Estimates for ideal, clean interfaces

ML-r2SCAN+rVV10 gives P6/mmm YCo5(10-10) on I41/amd Sn(110) a work of separation of 3.1 J/m².